Q: What does ML-r²SCAN+rVV10 and r²SCAN give for cesium strontium yttrium arsenide (CsSr4YAs4) in #1?
A: The largest squared electromechanical coupling coefficient for thickness vibration is 0.99 %.

Task: estimate the ML-r2SCAN meta-GGA result for copper nickel aluminum selenide (Cu2NiAlSe4) in #82.
Answer: largest squared electromechanical coupling coefficient for thickness vibration 0.31 %

Q: What does ML-r2SCAN meta-GGA give for cadmium gallium aluminum telluride (CdGaAlTe4) in #82?
A: The largest squared electromechanical coupling coefficient for thickness vibration is 0.22 %.

Task: estimate the ML-r2SCAN meta-GGA result for LiGaSiO4 in #33.
Answer: largest squared electromechanical coupling coefficient for thickness vibration 4.78 %

Q: What does ML-r2SCAN meta-GGA give for gallium calcium oxide (Ga2CaO4) in #40?
A: The largest squared electromechanical coupling coefficient for thickness vibration is 4.06 %.

Task: estimate the ML-r2SCAN meta-GGA result for yttrium silver fluoride (YAgF4) in #109.
Answer: largest squared electromechanical coupling coefficient for thickness vibration 0.17 %

Q: What does ML-r²SCAN+rVV10 and r²SCAN give for CaMgP2Se6 in #146?
A: The largest squared electromechanical coupling coefficient for thickness vibration is 0.16 %.

Task: estimate the ML-r²SCAN+rVV10 and r²SCAN result for KNdGeS4 in #4.
Answer: largest squared electromechanical coupling coefficient for thickness vibration 3.38 %

Task: estimate the ML-r²SCAN+U and HSE06 result for CoScCr2O6 in R3.
Answer: largest squared electromechanical coupling coefficient for thickness vibration 0.69 %

Task: estimate the ML-r²SCAN+rVV10 and r²SCAN result for Ba2YPaGaBiS9 in #36.
Answer: largest squared electromechanical coupling coefficient for thickness vibration 0.79 %

Task: estimate the ML-r²SCAN+rVV10 and r²SCAN result for calcium zinc sulfide (CaZn3S4) in #215.
Answer: largest squared electromechanical coupling coefficient for thickness vibration 1.55 %

Task: estimate the ML-r2SCAN meta-GGA result for RbS(IO2)3 in R3.
Answer: largest squared electromechanical coupling coefficient for thickness vibration 19.58 %

Q: What does ML-r²SCAN+rVV10 and r²SCAN give for MgGa2Te2S in #186?
A: The largest squared electromechanical coupling coefficient for thickness vibration is 0.42 %.

Q: What does ML-r2SCAN meta-GGA give for Cs3Ta(O2)4 in #121?
A: The largest squared electromechanical coupling coefficient for thickness vibration is 0.91 %.

Q: What does ML-r2SCAN meta-GGA give for Ni3GeO5 in #4?
A: The largest squared electromechanical coupling coefficient for thickness vibration is 0.18 %.

Task: estimate the ML-r²SCAN+U and HSE06 result for FrCrTeO6 in C2.
Answer: largest squared electromechanical coupling coefficient for thickness vibration 0.71 %

Q: What does ML-r²SCAN+rVV10 and r²SCAN give for CaGeF4 in #5?
A: The largest squared electromechanical coupling coefficient for thickness vibration is 4.57 %.

Task: estimate the ML-r2SCAN meta-GGA result for Sr2LaPN4 in #31.
Answer: largest squared electromechanical coupling coefficient for thickness vibration 11.38 %

Task: estimate the ML-r2SCAN meta-GGA result for bismuth chromium oxide (Bi2CrO6) in #29.
Answer: largest squared electromechanical coupling coefficient for thickness vibration 32.00 %

Task: estimate the ML-r²SCAN+rVV10 and r²SCAN result for chalcopyrite MgGeSb2.
Answer: largest squared electromechanical coupling coefficient for thickness vibration 0.00 %

Q: What does ML-r2SCAN meta-GGA give for ordered Ba0.5Sr0.5Ge2O2N2 in #1?
A: The largest squared electromechanical coupling coefficient for thickness vibration is 1.90 %.

Q: What does ML-r²SCAN+rVV10 and r²SCAN give for Rb3In2Se6S3 in #1?
A: The largest squared electromechanical coupling coefficient for thickness vibration is 1.85 %.

Q: What does ML-r²SCAN+rVV10 and HSE06 give for cesium palladium chloride (CsPdCl3) in #178?
A: The largest squared electromechanical coupling coefficient for thickness vibration is 0.00 %.

Task: estimate the ML-r2SCAN meta-GGA result for barium hafnium oxide (Ba3Hf2O7) in #42.
Answer: largest squared electromechanical coupling coefficient for thickness vibration 2.05 %